Learned estimates of DFT results (not first-principles results).

We ran ML-r²SCAN on manganese niobium chromium silicide (Mn₂Nb₉CrSi₂₄) in #6 and found that its imaginary dielectric function ε2 (interband only) at 0.5 eV is 26.
When Sc₆Al₃Ga₁₅Te₂Pt₄ in #15 is calculated with ML-r²SCAN, the imaginary dielectric function ε2 (interband only) at 0.5 eV is 52.
We ran ML-r²SCAN on CuAgSn intermetallic in #194 and found that its imaginary dielectric function ε2 (interband only) at 0.5 eV is 66.
We ran ML-r²SCAN on La10Al2NiPd8 in P4/mmm and found that its imaginary dielectric function ε2 (interband only) at 0.5 eV is 52.
We ran ML-r²SCAN on LaAuZn2 in Cmcm and found that its imaginary dielectric function ε2 (interband only) at 0.5 eV is 75.
We ran ML-r²SCAN on potassium silver rhodium sulfide (K₃AgRh₆S₄) in #2 and found that its imaginary dielectric function ε2 (interband only) at 0.5 eV is 33.
When MgTiAl₂Co₄Ir₃F₄ in #189 is calculated with ML-r²SCAN, the imaginary dielectric function ε2 (interband only) at 0.5 eV is 16.
We ran ML-r²SCAN on Y₂Sc₂Ti₃Cu₃P₇ in #115 and found that its imaginary dielectric function ε2 (interband only) at 0.5 eV is 37.